Estimated by a model fitted to DFT

## orthorhombic Hf3AlN(001) on orthorhombic CuSbS2(001)
surrogate r2SCAN+rVV10 results
remark: this method failed a lab check: work of separation
work of separation: 2.9 J/m²

## face-centered cubic Rh(110) on B2 NdZn(100)
surrogate r2SCAN+rVV10 results
work of separation: 4.4 J/m²

## Fd-3m LaPt2(110) on I4/mcm TiSb2(101)
surrogate r2SCAN+rVV10 results
work of separation: 2.3 J/m²

## rhombohedral NiS(02-21) on tetragonal PrSF(001)
surrogate r2SCAN+rVV10 results
remark: this method failed a lab check: work of separation
work of separation: 0.8 J/m²